Machine-learning estimates, not calculations

According to ML-estimated r2SCAN+rVV10, monoclinic MgWO4 (11-1) covered by tetragonal MnF2 (110) has a W_sep of 1 J/m^2. According to ML-estimated r2SCAN+rVV10, hexagonal AlN (0001)A covered by rhombohedral GeSb2Te4 (0001) has a W_sep of 0.3 J/m^2. According to ML-estimated r2SCAN+rVV10, cubic YH2 (110) covered by CaCu5-type ThIr5 (0001) has a W_sep of 3.4 J/m^2. At the ML-estimated r2SCAN+rVV10 level, trigonal CaMg2Sb2 (0001) covered by β-TeO3 (0001) shows a W_sep of 3.2 J/m^2. According to ML-estimated r2SCAN+rVV10, orthorhombic ZnSiN2 (010) covered by hexagonal Mg (0001) (remark: this method failed a lab check: work of separation) has a W_sep of 1.5 J/m^2. According to ML-estimated r2SCAN+rVV10, fcc Co (111) covered by hexagonal MnBi (10-10) has a W_sep of 2.5 J/m^2. At the ML-estimated r2SCAN+rVV10 level, Fm-3m Cu(100) on Pnma TiSi(001) shows a W_sep of 2.9 J/m^2. According to ML-estimated r2SCAN+rVV10, P-6m2 WC(11-20) on R-3 SbI3(0001) (remark: this method failed a lab check: work of separation) has a W_sep of 1.1 J/m^2. According to ML-estimated r2SCAN+rVV10, ferroelectric orthorhombic HfO2 (210) covered by orthorhombic RbO (011) has a W_sep of 1.4 J/m^2. At the ML-estimated r2SCAN+rVV10 level, orthorhombic As2SO6 (001) covered by rhombohedral Al4C3 (0001) shows a W_sep of 0.5 J/m^2. At the ML-estimated r2SCAN+rVV10 level, I41/amd TbPO4(110) on 4H SiC(10-10) shows a W_sep of 1.5 J/m^2. At the ML-estimated r2SCAN+rVV10 level, tetragonal AlGaAs2 (100) [zincblende (110)] covered by trigonal BaMg2Sb2 (0001) shows a W_sep of 0.8 J/m^2.